Estimates, from a fitted model

Columns: ML-estimated electron affinity [eV]; ML-estimated Debye temperature [K]
CH5N2PdCl3, 3.8, 216
LaP4Ga3, 3.7, 378
SrCa3Se4, 2.3, 302
SrCu2SnSe4, 3.9, 218
CaSnH5Br3N2, 2.7, 191
GeO, 3.7, 380
Zn1.13Sn0.87N2, 4.2, 458
Ti1.007S1.98Te0.02, 5.8, 327